Learned estimates of DFT results for possibly hypothetical materials (not calculations).

We ran an ML model of a dielectric-dependent hybrid+SOC on the β-AlGaO3/β-Ga2O3 interface on a (001) β-Al0.75In0.5Ga0.75O3 substrate (remark: this method failed a lab check) and found that its band offset CBM(β-Ga2O3) − CBM(β-AlGaO3) is -0.87 eV.
We ran ML-r²SCAN+rVV10 with HSE06 band edges on the Al(110)/monolayer PtS2 junction (remark: this method failed a lab check) and found that its Schottky barrier height for electrons is 0.97 eV.
When Rb2CeSc2S6 (No. 2) is calculated with ML-HSE, the high-frequency dielectric constant is 4.88.
We ran ML-r²SCAN with HSE06 band edges on the Ga vacancy (VGa) in GaCu3Ag10S8 (No. 12) (remark: further charges may be stable) and found that its ε(-/0) − E_v is 0.21 eV.
When amorphous Si79Sr17Mg4 oxide is calculated with ML-r²SCAN (remark: a learned potential made the glass), the ΔE_form is -2.99 eV atom⁻¹.
When the La3YScCuS8(33-1) surface (No. 8) is calculated with ML-r²SCAN, the IP is 5.27 eV.
We ran ML-r²SCAN on YSn3S6 (No. 11) and found that its predicted bandgap is 0.00 eV.
We ran ML-r²SCAN with HSE06 band edges on RhO2 on diamond(111) (remark: this method failed a lab check) and found that its Schottky barrier height for electrons is 3.97 eV.
We ran ML-r²SCAN+U on AgFeF4 (No. 65) (absolute temperature 300 K) and found that its κ_lat without phonon-isotope scattering is 1.95 W/mK.
We ran ML-r²SCANh on Ba2MgZn(CN2)4 (No. 50) and found that its high-frequency dielectric constant is 3.33.
We ran ML-r²SCAN on SrZnS2 (No. 15) and found that its shear modulus of elasticity is 25.5 GPa.
When Fr4Bi2MnCl12 (No. 166) is calculated with ML-r²SCAN+U+rVV10 and HSE06, the static dielectric constant ε_0 is 8.5.
We ran ML-r²SCAN+rVV10 on CaF2·2H2O (No. 12) and found that its m_h is 4.7 m₀.
We ran ML-r²SCAN on the (011) surface of Nb6AlSn8Au (Pm) and found that its WF is 4.38 eV.
We ran ML-r²SCAN on Rh2IrNi2 (No. 13) and found that its predicted bandgap is 0.00 eV.
When Os vacancy (Vac(Os)) diffusion in ScVOs2 (No. 225) (path: the easiest) is calculated with ML-r²SCAN on a learned potential's paths, the migration energy barrier is 3.29 eV.
We ran ML-G0W0 with spin-orbit coupling on K5V2As3O15 (No. 143) and found that its predicted bandgap is 5.74 eV.
We ran ML-r²SCAN+rVV10 on amorphous Si74Mo16Zr10 oxide (remark: a learned potential made the glass) and found that its per-atom formation energy is -2.91 eV atom⁻¹.
When ZrPd3 on an AlN(000-1) substrate is calculated with ML-r²SCAN, the γ_int is 2.03 J/m².
When monolayer ZrNCl on Pd(100) is calculated with ML-r²SCAN+rVV10 with HSE06 band edges (remark: this method failed a lab check), the Schottky barrier height for electrons is 0.20 eV.
When YAlO3(010) (orthorhombic perovskite structure) with a NiAl(110) overlayer is calculated with ML-r²SCAN+rVV10 with HSE06 band edges, the Schottky barrier height for electrons is 3.74 eV.
We ran ML-r²SCAN+rVV10 on ZrO2(110) (polar orthorhombic hafnia structure) with a La(111) overlayer (remark: this method failed a lab check) and found that its ideal work of separation (W_sep) is 1.89 J/m².
When O vacancy (V(O)) diffusion in LiAgGeO2 (No. 1) (path: the easiest) is calculated with ML-r²SCAN on a learned potential's paths, the migration energy barrier is 0.89 eV.
When Zn incorporated on the Hf sublattice (ZnHf) in NiHf2O5 (No. 2) (at the defect's most favorable μ limit) is calculated with ML-r²SCAN with HSE06 band edges (remark: further charges may be stable), the defect formation enthalpy with the Fermi energy at midgap is 0.42 eV.
We ran ML-r²SCAN on ZrSi on a Ga2AsP(110) substrate and found that its γ_int is 0.58 J/m².
When a WC(10-10) (P-6m2)/RbTbS2(10-14) (R-3m) stack is calculated with ML-r²SCAN+rVV10 (remark: this method failed a lab check), the separation work is 0.93 J/m².
When melt-quenched amorphous Ti-Sc-Hf-O (cation ratio Ti:Sc:Hf = 54:36:10) is calculated with ML-r²SCAN with HSE06's shift (remark: a learned potential made the glass; this method failed a lab check), the predicted Tauc gap is 4.24 eV.
We ran ML-r²SCAN on the (0001) surface of Ge2Ga2N (P63/mmc) and found that its surface energy σ is 0.71 J/m².
We ran ML-r²SCAN+rVV10 with HSE06 band edges on monolayer HfSe2 on In(001) (remark: this method failed a lab check) and found that its Schottky barrier height for electrons is 0.21 eV.
We ran ML-r²SCAN+rVV10 with HSE06 band edges on the Pb(110)/monolayer ZrNCl junction (remark: this method failed a lab check) and found that its Schottky barrier height for electrons is 0.13 eV.
When BL PtVS4 is calculated with ML-r²SCAN+rVV10 (remark: this method failed a lab check), the interfacial work of separation is 0.357 J/m².
When a NiB(010) (Cmcm) contact to BaTiF6(11-20) (R-3m) is calculated with ML-r²SCAN+rVV10 with HSE06 band edges (remark: this method failed a lab check), the Schottky barrier height for electrons is 0.79 eV.